Learned estimates of DFT results for possibly hypothetical materials (not first-principles results)

ML-r2SCAN run on Ir in P63/mmc, (0001)-oriented surface finished: Ead of H using r²SCAN = -0.55 eV
ML-r2SCAN run on Zn3GaNi4 in I-42m, (102)-oriented surface finished: Ead of H using r²SCAN = -0.67 eV
ML-RPBE run on CuHf4S8 in P3m1, (11-20) surface finished: O adsorption energy (RPBE) = -0.64 eV
an ML model of the study of adsorption in HSE06+D4 (starting from r2SCAN+rVV10's structures) run on Ba2SnS4 in Ama2, (100) surface finished: hydrogen adsorption energy E_ads at the HSE06-D4 level = 0.96 eV